Rough figures, taken from calculations and perturbed at random.

In this work, the electron barrier from the first layer into the second for an Al0.5625Ga0.4375As0.6875P0.3125/Ge heterostructure, coherently strained to (110)-oriented Ge (remark: this method failed a lab check: barrier for electrons) at the approximate HSE06 + SOC level is about -0.1 eV.
For Al0.125Ga0.875As0.5625P0.4375/In0.625Ga0.375As0.25P0.75 on GaAs(001), the electron barrier from the first layer into the second at the approximate HSE06 + SOC level of theory is about -0.2 eV.
Checked the approximate HSE06 + SOC electron barrier from the first layer into the second for an InGaP (In fraction 0.5)/GaPSb (Sb fraction 0.125) heterostructure, coherently strained to (001)-oriented GaP0.9375Sb0.0625 and got about -0.18 eV.
The short answer is that the approximate HSE06 + SOC electron barrier from the first layer into the second for a MgS0.25Se0.625Te0.125/MgS0.125Se0.75Te0.125 heterostructure, coherently strained to (001)-oriented InP is about 0.0 eV.
Method: approximate HSE06 + SOC; property: electron barrier from the first layer into the second; structure: an InGaAs (In fraction 0.3125)/In0.5Al0.1875Ga0.3125As heterostructure, coherently strained to (001)-oriented InP; value: 0.27 eV.
